Values estimated by a neural network for possibly hypothetical materials

At the ML-r2SCAN meta-GGA level, MoIr on SiGe(001) shows an energy per unit interface area of 0.4 J/m².